## amorphous Se-Ta-S (20 at.% Ta and 3 at.% S, balance Se)
ML-r²SCAN+rVV10 results
remark: a learned potential made the glass
Young's modulus: 22.5 GPa

## amorphous Si88Mg12 oxynitride with 20% N
ML-r²SCAN+rVV10 results
remark: a learned potential made the glass
Young's modulus: 101 GPa